Estimated by a model fitted to DFT

Compound & Functional & Remark & Work per unit area to separate the interface into two free surfaces [J/m2] \\
\hline
Fm-3m Ir(111) on Pnma PtSi(011) & ML-r2SCAN+rVV10 & - & 3.66 \\
Cmcm TaB(010) on P21/m Zn3Mo2O9(10-2) & ML-r2SCAN+rVV10 & this method failed a lab check: work of separation & 2.7 \\